Approximate values: calculated results with some random noise added.

When Be on Al's site next to Mg on Al's site in wurtzite AlN (P63mc) is treated with approximate hybrid DFT (HSE06), the E_c − ε(0/-1) is 4.8 eV.
[approximate hybrid DFT (HSE06)] The E_c − ε(0/-1) for Mg on B's site next to Si on B's site in h-BN (P63/mmc) (remark: the host may rearrange around Mg_B–Si_B(-1)) is about 0.79 eV.
For a system consisting of a defect pair of a H interstitial defect and a vacancy in cubic diamond (carbon) (remark: v_C–H_i(-3) may not be converged), the approximate hybrid DFT (HSE06) E_c − ε(-2/-3) is 0.10 eV.
For Ta on Sn's site next to a vacancy of Sn in rutile SnO2 (P42/mnm) (remark: the host may rearrange around Ta_Sn–v_Sn(0); Ta_Sn–v_Sn can rearrange into a lower defect), the approximate hybrid DFT (HSE06) E_c − ε(0/-2) is 1.35 eV.
With approximate hybrid DFT (HSE06), the E_c − ε(0/-1) for a tungsten–sulfur divacancy in 2H-tungsten disulfide (remark: a lower state of v_S–v_W(-1) may be missing) is 0.9 eV.
With approximate hybrid DFT (HSE06), the E_c − ε(+2/0) for C on O's site next to W on Hf's site in monoclinic HfO2 (P21/c) (remark: C_O–W_Hf can rearrange into a lower defect) is 3.42 eV.
The table lists the approximate hybrid DFT (HSE06) E_c − ε(+2/+1) for a defect pair of a H interstitial defect and a vanadium-on-Si substitution in 4H-silicon carbide as about 2.42 eV.
